ML-DFT (r2SCAN) predicts that monoclinic Ca2Ir2Sb (No. 15) has a plasma frequency of 1.91 eV.